Surrogate-model predictions

| crystal | symmetry | case | method | pairing energy for Fermi level at the conduction band minimum (energy cost of separating the pair) [eV] |
|---|---|---|---|---|
| monoclinic HfO2 | P21/c | Zr on Hf's site next to interstitial H | estimated HSE06 | 0 |